Estimates for ideal, clean interfaces

{"compound": "Mg(0001) on fluorite-structured NiSi2(111)", "method": "surrogate r²SCAN+rVV10", "remark": "this method has passed no lab check, and failed one on pairs that react", "W_sep [J/m2]": 1.72}